Pb5P4S in I4/mmm by ML-r²SCAN -> resistivity times mean free path along worst axis 17.9 ×10⁻¹⁶ Ω m²
La3ScSi2 in Pmc2_1 by ML-r²SCAN -> resistivity times mean free path along worst axis 50.1 ×10⁻¹⁶ Ω m²
Sr4Pd3In in Pmm2 by ML-r²SCAN -> resistivity times mean free path along worst axis 53 ×10⁻¹⁶ Ω m²
Ru10Cr5SeN2O18 in P1 by ML-r²SCAN -> resistivity times mean free path along worst axis 155 ×10⁻¹⁶ Ω m²
As5Ti in Amm2 by ML-r²SCAN -> resistivity times mean free path along worst axis 100 ×10⁻¹⁶ Ω m²
Mn6IrPt5 in Pmmm by ML-r²SCAN -> resistivity times mean free path along worst axis 33.8 ×10⁻¹⁶ Ω m²
Ga3Sc9O2 in P-3m1 by ML-r²SCAN -> resistivity times mean free path along worst axis 28.5 ×10⁻¹⁶ Ω m²
Mn2ZrYN2 in P6_3/mmc by ML-r²SCAN -> resistivity times mean free path along worst axis 54 ×10⁻¹⁶ Ω m²
Mg2ZrNbCu2Pd6 in R32 by ML-r²SCAN -> resistivity times mean free path along worst axis 19.3 ×10⁻¹⁶ Ω m²
LuPd2Y5 in I4/mcm by ML-r²SCAN -> resistivity times mean free path along worst axis 31.7 ×10⁻¹⁶ Ω m²
GaY4AsN2 in P-6m2 by ML-r²SCAN -> resistivity times mean free path along worst axis 220 ×10⁻¹⁶ Ω m²
TaRu2Li in P4/mmm by ML-r²SCAN -> resistivity times mean free path along worst axis 11.3 ×10⁻¹⁶ Ω m²
Hf5Fe4Cu6Sn5 in Fmm2 by ML-r²SCAN -> resistivity times mean free path along worst axis 56 ×10⁻¹⁶ Ω m²
Fe2CaGe2 in C2/m by ML-r²SCAN -> resistivity times mean free path along worst axis 55 ×10⁻¹⁶ Ω m²
Ru6TiCa5 in Cmmm by ML-r²SCAN -> resistivity times mean free path along worst axis 17.1 ×10⁻¹⁶ Ω m²
Co2Tb2SiAs3 in Cmcm by ML-r²SCAN -> resistivity times mean free path along worst axis 43.7 ×10⁻¹⁶ Ω m²
Rh13Ir4InZnNb3 in P4mm by ML-r²SCAN -> resistivity times mean free path along worst axis 26.4 ×10⁻¹⁶ Ω m²
Ag2Mg9Y3 in Immm by ML-r²SCAN -> resistivity times mean free path along worst axis 21.4 ×10⁻¹⁶ Ω m²
RuPdZnGa in Pmmm by ML-r²SCAN -> resistivity times mean free path along worst axis 17.1 ×10⁻¹⁶ Ω m²
IrRhPtNi in P4mm by ML-r²SCAN -> resistivity times mean free path along worst axis 10.4 ×10⁻¹⁶ Ω m²
Zn5TaSc4 in P4/mmm by ML-r²SCAN -> resistivity times mean free path along worst axis 25.7 ×10⁻¹⁶ Ω m²
NiAc5As2 in Pbam by ML-r²SCAN -> resistivity times mean free path along worst axis 53 ×10⁻¹⁶ Ω m²
P2Pd3 in P-3m1 by ML-r²SCAN -> resistivity times mean free path along worst axis 14.3 ×10⁻¹⁶ Ω m²
Sc5Ru4Ge in I-4m2 by ML-r²SCAN -> resistivity times mean free path along worst axis 25.2 ×10⁻¹⁶ Ω m²
MnTiTe2 in P2_1/c by ML-r²SCAN+rVV10 -> resistivity times mean free path along worst axis 290 ×10⁻¹⁶ Ω m²
LaSrSn in P63/mmc by ML-r²SCAN -> resistivity times mean free path along worst axis 34.3 ×10⁻¹⁶ Ω m²
Al2MnSc8 in Immm by ML-r²SCAN -> resistivity times mean free path along worst axis 49.7 ×10⁻¹⁶ Ω m²
InNi9La2 in Cmmm by ML-r²SCAN -> resistivity times mean free path along worst axis 19.5 ×10⁻¹⁶ Ω m²
Zr2MgLa2BaSe5 in Cmcm by ML-r²SCAN+rVV10 -> resistivity times mean free path along worst axis 97 ×10⁻¹⁶ Ω m²
BaAl4Ni in C2 by ML-r²SCAN -> resistivity times mean free path along worst axis 29.7 ×10⁻¹⁶ Ω m²
Al3PdY10 in C2/m by ML-r²SCAN -> resistivity times mean free path along worst axis 52 ×10⁻¹⁶ Ω m²
NiAl7Mg15CaSr2 in P1 by ML-r²SCAN -> resistivity times mean free path along worst axis 30.4 ×10⁻¹⁶ Ω m²